Estimates, from a fitted model

# ML-estimated electron work function [electron volts]; ML-estimated formation enthalpy [eV/atom]
SnAs2H7C3Cl7: 4.94 -0.44
NiCuSF: 5.31 -1.03
La0.05Pr0.95B5.87: 2.94 -0.50
Ni0.04Co0.96: 4.85 0.01
TbTmO2: 2.83 -3.21
La0.72Ca0.28B6 (Pm-3m): 2.62 -0.49
CsErZnS3: 3.72 -1.78
HMg: 3.59 -0.12
Tl0.1Ge0.9: 4.34 0.04
Mg3SrO: 3.19 -1.09
Fe2Si2O7: 5.37 -2.46
Nd0.55Ce0.45B6: 2.51 -0.53
K3Cr3Si2Pd2Se12: 4.39 -0.79
ZrAgRhS4: 5.13 -0.97
Ca5Gd8Mn4O21: 3.37 -3.29
Ba6BiO12: 4.19 -2.21
Pb0.04Zn0.96Se: 5.13 -0.82
Hf2SnSi: 4.13 -0.69
Ni3In1.88Sc0.12S2: 4.56 -0.49
La0.5Sr0.5B6: 2.63 -0.47
Nb3.87Pb0.13: 4.19 -0.03
MnSn: 4.15 -0.09
GaGeSn: 4.39 -0.03
FePCl6: 5.18 -0.95